Machine-learning estimates, not calculations

Q: What does ML-r2SCAN+rVV10 give for the Fe₃Al₂Si₄(010) (Cmcm)/KI(100) (Fm3̄m) interface (remark: this method failed a lab check: work of separation)?
A: The ideal work of separation (W_sep) is 0.39 J/m^2.